Rough figures, taken from calculations and perturbed at random.

For Se in place of N at the interface of Al0.25Ga0.75N on GaN(0001) (2.85×10¹⁴ per cm²), the dopant energy at the interface relative to that in bulk Al0.25Ga0.75N expected from approximate DFT-HSE06 is about -0.15 eV.
With exchange and correlation described by approximate DFT-HSE06, the pair binding energy for neutral pair from neutral constituents (isolated defects minus complex) for a pair made of a scandium-for-hafnium substitution and a lanthanum-for-hafnium substitution in monoclinic hafnium oxide (P21/c, No. 14) (remark: the host may rearrange around La_Hf–Sc_Hf(0)) is about 1.3 eV.
The valence band offset Ev(Hg0.125Cd0.875Se) − Ev(Hg0.375Mg0.625Se) for a HgCdSe (Hg content 12.5%)/HgMgSe (Hg content 37.5%) heterostructure, (001) orientation, at the in-plane lattice constant of ZnTe, according to approximate HSE06+SOC, is about 0.24 eV.
In approximate DFT-HSE06, the Ec − ε(+/-) associated with a pair made of an aluminum vacancy and a magnesium-for-aluminum substitution in theta-alumina (remark: the host may rearrange around Mg_Al–v_Al(+1); Mg_Al–v_Al can rearrange into a lower defect) is 5.7 eV.
According to approximate DFT-HSE06, the ε(+/3-) − Ev for a pair made of hydrogen in an interstitial position and a titanium vacancy in rutile titanium dioxide (P42/mnm, No. 136) (remark: sensitive to the host's soft mode; the host may rearrange around v_Ti–H_i(+1)) equals 1.14 eV.
Modelling a gallium antimonide/HgZnTe (Hg content 18.75%) heterostructure, (110) orientation, at the in-plane lattice constant of GaSb with approximate HSE06+SOC, one finds that the valence band offset Ev(GaSb) − Ev(Hg0.1875Zn0.8125Te) is about 0.4 eV.
When diffusion of interstitial antimony in fluorite-type calcium fluoride (triply positive) (remark: 4 of the search's elastic bands or relaxations gave no result, which could hide a lower path; r2SCAN's barrier changed by -0.60 eV from the smaller supercell to the larger, so it may not be converged in the cell's size) is treated with approximate DFT-r2SCAN, the Em (3D) is about 2.0 eV.
If you need the ΔEm ([1 -1 -1] direction) for diffusion of interstitial sulfur in rhombohedral lithium tantalate (doubly negative) (remark: In r2SCAN a form with the displaced host atom further from the guest, or the host further rearranged, lies up to 0.3 eV below the lowest compact form; The lowest form's or the saddle's largest moves, in the smaller cell and then in HSE06, add up to over 0.8 Å, so HSE06's value is less sure), approximate DFT-r2SCAN gives 0.8 eV.
We report the approximate r2SCAN+rVV10 with HSE06 band edges valence band offset Ev(GeBi2Te4) − Ev(HgI2) for mercuric iodide/GeBi2Te4 bilayer (remark: this method failed a lab check: barrier for holes) as about 1.1 eV.
For the lowest energy found at a separation of 3.61 Å relative to the nearest-neighbor pair (charge state -2) for a pair made of a boron vacancy and a silicon-for-boron substitution in cubic boron nitride, the approximate DFT-r2SCAN value is 0.62 eV.
Approximate r2SCAN+rVV10 with HSE06 band edges conduction band offset Ec(ZrSeS) − Ec(MoTe2) for ZrSeS/molybdenum ditelluride bilayer: about -0.92 eV.
Note on a pair made of hydrogen in an interstitial position and a chlorine-for-tellurium substitution in cadmium telluride: pair binding energy for neutral pair from neutral constituents (isolated defects minus complex) with approximate DFT-HSE06 is 1.49 eV.
